Surrogate-model predictions for possibly hypothetical materials:

formula  symmetry  case  theory  remark  result
LiMnLaF6  P-31c, trigonal  -  ML-DFT-HSE06  -  predicted bandgap 6.0 eV
Bi3Ga5S12  C2/m, monoclinic  -  ML-DFT-r2SCAN  -  incompressibility 32 GPa
BaGd2S4  Pnma, orthorhombic  -  ML-DFT-HSE06  -  ε_inf 5.4
Ti2Os4SnSb (110) surface  P4mm, tetragonal  -  ML-DFT-r2SCAN  -  E_surf 1.7 J m⁻²
W3V/a-Al2O3, interfacial oxygen 7 nm⁻²  -  -  ML-DFT-r2SCAN  a learned potential made the glass  unrelaxed W_sep 1.9 J m⁻²
Dy8MgCu2Si7S28  Pmn21  -  ML-DD-RSH-CAM with spin-orbit coupling  4f levels left out  predicted bandgap 3.3 eV
Hf2TiAl3  P4/mmm  -  ML-DFT-r2SCAN  -  incompressibility 117 GPa
Fe4GaGeC2  P-6m2, hexagonal  -  ML-DFT-r2SCAN  -  intrinsic resistivity at 300 K 46 μΩ·cm
amorphous In-Si-Al-O (cation ratio In:Si:Al = 61:24:15)  -  -  ML-DFT-r2SCAN  a learned potential made the glass  εs 12
orthorhombic ZnSiN2 (010) covered by orthorhombic W2C (101)  -  -  ML-r2SCAN+rVV10 with HSE06 band edges  this method failed a lab check  n-type Schottky barrier 2.2 eV
Rh3Nb8  Pmna  -  ML-DFT-r2SCAN  -  formation energy per atom -0.3 eV/atom
YHf5InCN2  P2/m, monoclinic  -  ML-DFT-PBEsol  -  predicted bandgap 0.0 eV
fcc indium metal  -  isolated Ti solute atom  ML-DFT-r2SCAN  -  solution energy relative to the elemental solute 0.3 eV
In0.6875Al0.125Ga0.1875As–AlAs1−xSbx (x = 0.75) heterointerface on a (001) InAs substrate  -  -  ML-HSE06 with spin–orbit coupling  this method failed a lab check  conduction-band edge of AlAs0.25Sb0.75 above that of In0.6875Al0.125Ga0.1875As 1.1 eV
Ru dissolved in Ta at 850 K  -  -  ML-DFT-r2SCAN  -  free energy change per solute atom on segregation from the bulk to grain boundaries -0.4 eV
Ag3TaS4  P-43m, cubic  Pd_S center  ML-r2SCAN+rVV10 with HSE06 band edges  further charges may be stable  (0/-1) CTL above the VBM 1.8 eV
HfNbC2 (11-20) surface  R3m, rhombohedral  -  ML-DFT-r2SCAN  -  work function Φ 3.7 eV
Gd7Sc4In4RhO24 (10-1) surface  P2_1/c, monoclinic  -  ML-DFT-r2SCAN  -  E_surf 1.5 J m⁻²
β-(AlxGa1−x)2O3 (x = 0.625)–β-(AlxGa1−x)2O3 (x = 0.25) heterointerface on a (−201) β-Al0.25In0.25Ga1.5O3 substrate  -  -  an ML model of a dielectric-dependent hybrid with spin–orbit coupling  this method failed a lab check  conduction-band edge of β-Al0.5Ga1.5O3 above that of β-Al1.25Ga0.75O3 -0.7 eV
TaWN2  C2/m, monoclinic  -  ML-DFT-r2SCAN  -  predicted bandgap 0.0 eV
K2ZnAs4O12  Cc  (31-2) surface, from the bulk band edges  ML-DFT-HSE06  -  ionization potential 8.9 eV
Y2Hf5Th5  R-3m, rhombohedral  -  ML-DFT-PBEsol  -  shear modulus μ 37 GPa
amorphous titanium-aluminum-zirconium (78 at.% Ti, 14 at.% Al and 8 at.% Zr)  -  -  ML-DFT-r2SCAN  a learned potential made the glass  density 4.6 g/cc
TaMn3VGe4Pd (111) surface  Pnma, orthorhombic  -  ML-DFT-r2SCAN  -  E_surf 1.4 J m⁻²
Fr2Be6Zn3S10  I2_12_12_1, orthorhombic  Al_Zn center  ML-r2SCAN with HSE06 band edges  further charges may be stable  (+1/0) CTL above the VBM 3.6 eV
Sc3GaN2 (0001) surface  P6_3/mmc, hexagonal  -  an ML model of the study of adsorption in HSE06 (starting from r2SCAN's structures)  -  energy of adsorption of OH from the Heyd–Scuseria–Ernzerhof (HSE06) functional -3.0 eV
Mn3Fe9W4 (102) surface  P4_2/nmc, tetragonal  -  ML-DFT-r2SCAN  -  E_surf 2.7 J m⁻²
Zr3TiO8  I-42m  interstitial Li  ML-r2SCAN with HSE06 band edges  further charges may be stable  (+1/0) CTL above the VBM 4.4 eV
Fm-3m MgSe(100) on C2/c Ta2O5(110)  -  -  ML-r2SCAN+rVV10  this method failed a lab check  work of separation 0.8 J m⁻²
amorphous SiO2/HfO2 with a mixed-oxide dipole layer (75% P, 25% Tl)  -  -  ML-DFT-r2SCAN  a learned potential made the glass; this method failed a lab check; the HfO2 is largely crystalline  shift in threshold voltage -0.81 V
HfGa3 on AlN (10-10)  -  -  ML-r2SCAN with HSE06 band edges  this method failed a lab check  n-type Schottky barrier 2.3 eV
Zn3Cu5Sn3  Immm, orthorhombic  -  ML-DFT-r2SCAN  -  shear modulus μ 33 GPa